These calculated values have been blurred a little, so none is exact.

The solute-vacancy binding energy (positive = attractive) that approximate r2SCAN meta-GGA assigns to diffusion of Ir-site Al via Ir vacancies in iridium is 0.0 eV.
For reference, the approximate r2SCAN meta-GGA E(solute at interface) − E(solute in bulk GaN) for Ge replacing Al or Ga at the interface of Al0.25Ga0.75N grown on GaN(0001) (0.95×10¹⁴/cm²) is about 0.0 eV.
Evaluating the highest transition state energy for dopant hopping for S migration by the vacancy mechanism in SiO2 (P3221, α-quartz, on O's site, paired with a vacancy of O, charge 0) (remark: At the highest saddle the closed shell isn't the lowest electronic state) with approximate HSE06 hybrid DFT gives about 4.28 eV.
The value we adopt for the approximate HSE06 hybrid DFT E(solute at interface) − E(solute in bulk In0.5Al0.5As) of Bi replacing As or P at the interface of In0.5Al0.5As grown on InP(001) (1.43×10¹⁴/cm²) is -0.15 eV.
Going by approximate r2SCAN meta-GGA, the Em (3D, upper bound) for interstitial Br (Br_i) diffusion in orthorhombic yttrium fluoride (1- charge state) should be about 1.33 eV.
Turning to TaNi3 in contact with ZnO(10-10) (remark: this method failed its lab check), the approximate r2SCAN with HSE06 band edges p-type Schottky barrier height amounts to about 2.85 eV.
Entry for S in place of As at the interface of Al0.5Ga0.5As on GaAs(001) (1.56×10¹⁴ per cm²): approximate r2SCAN meta-GGA E(solute at interface) − E(solute in bulk GaAs) = about -0.2 eV.
Our approximate r2SCAN with HSE06 band edges estimate of the n-type Schottky barrier height for Ni2Si in contact with AlN(0001) (remark: this method failed its lab check) is about 2.74 eV.
Checked the approximate r2SCAN meta-GGA Em (3D, upper bound) for B migration by the interstitial mechanism in GaN (P63mc, wurtzite, charge +3) and got about 2.1 eV.
Method: approximate r2SCAN meta-GGA; property: 3D migration barrier; structure: interstitial P (P_i) diffusion in corundum alumina (1- charge state); value: 1.0 eV.
The approximate r2SCAN meta-GGA data give the minimum computed energy of the pair at 4.23 Å relative to the pair at its shortest separation (total charge 0) for N on O's site next to Si on Al's site in θ-Al2O3 (C2/m) as 0.98 eV.
Method: approximate r2SCAN meta-GGA; property: site-energy difference ΔE (In0.5Ga0.5P interior − GaAs interior); structure: B replacing Ga or In at the interface of In0.5Ga0.5P grown on GaAs(001) (1.56×10¹⁴/cm²); value: about -0.03 eV.
In this work, the E(solute at interface) − E(solute in bulk GaAs) for Si replacing Al or Ga at the interface of Al0.5Ga0.5As grown on GaAs(001) (1.56×10¹⁴/cm²) at the approximate r2SCAN meta-GGA level is about 0.0 eV.
We report the approximate r2SCAN meta-GGA Em (3D, upper bound) for Pt migration by the interstitial mechanism in SiO2 (P3221, α-quartz, charge +2) as about 1.35 eV.
When Sn on Hf's site next to Sr on Hf's site in monoclinic HfO2 (P21/c) (remark: some electrons of Sn_Hf–Sr_Hf(-4) may be the host's own) is treated with approximate r2SCAN meta-GGA, the (-4/-2) defect level above the top of the valence band is 4.16 eV.
As for interstitial Sn (Sn_i) diffusion in β-silicon nitride (neutral charge state), the energy barrier for migration along [0 0 1] with approximate HSE06 hybrid DFT comes out at about 0.08 eV.
The approximate r2SCAN meta-GGA functional places the (-1/0) defect level above the top of the valence band for a F–F defect pair (F_O–F_O) in cubic yttrium oxide (Ia-3) at 4.63 eV.
